Estimates, from a fitted model

# ML-estimated formation enthalpy [eV/atom]; ML-estimated T_m [kelvins]; ML-estimated bulk modulus [GPa]; ML-estimated atomic volume [Å³]; ML-estimated heat conductivity [W/(m K)]
CuI₂, -0.23 650 18 32.1 1.5
Pr₂Bi₅F₂₁, -2.9 990 58 14.34 0.72
Bi₄SF₁₀, -2.2 910 50 15.20 0.77
CdS₂O₅, -1.4 710 27 14.88 1.9
LaH₁₂Cl₃O₆, -1.4 550 24 11.60 1.4
Al₄Fe₆Si₆SnS₂₅, -0.9 1200 47 20.0 1.5
MnPtO3, -1.3 1600 190 11.20 9
KBiF₄, -2.6 930 42 16.07 1.0
I₃OV, -0.9 630 14 30.7 0.73
AsCaCo₃, -0.39 1400 110 14.69 7.0
W₃In, 0.19 2300 240 16.62 24
Tl(NaS)₂, -0.9 870 24 24.6 1.0
NiSb₃F₁₁, -2.3 670 29 15.18 1.0
NaTaTe3, -0.59 1100 27 29.7 0.64
Ca4Gd2Nb4O17, -3.3 1900 130 12.96 1.3
Bi₂Se₀.₃₇S₂.₆₃, -0.31 1000 39 25.7 0.75
Fe₂₃Si₆, -0.19 1600 160 11.38 21
Ba₂Pt₃O₈ (R3̄m, #166), -1.5 1600 110 15.19 5.7
MgBr, -1.4 950 28 24.2 8
Y₃HgInS₇, -1.7 1500 67 22.7 1.1
SnTe2 (Ibam), -0.21 850 27 32.0 1.5
Zr₃Mn₂Cu₆, -0.18 1300 120 15.06 15
Mn2Zn3In6Rh4O20, -1.7 1800 180 11.97 5.1
Pb₀.₃₁Ti₀.₆₉O₂, -2.5 1700 190 11.54 5.7
La₂Pb, -0.64 1700 46 34.0 2.8
LiGaH₄, -0.14 340 10 11.98 3.4
RbZnCl3, -1.8 600 16 28.2 0.72
BaZn₂, -0.21 810 30 26.8 10
MgAg₁₆Sn₂Te₁₃, -0.21 990 41 26.5 0.29
Fe4Y5, -0.07 1200 66 22.1 2.1
Cu₀.₉₂Fe₀.₂₆₉₁Co₁.₈₀₀₉S₄, -0.51 1300 110 15.42 4.9
BrOY (P4/nmm, #129), -3.3 1600 44 20.1 3.9